Surrogate-model predictions

{"formula": "hafnium(IV) oxide", "sg": "Pca2_1, no. 29", "case": "Ti_Hf–Fe_i", "xc": "ML-HSE06", "remark": "shallow levels aren't counted", "transition level (2−/4−) above E_v [eV]": 5.74}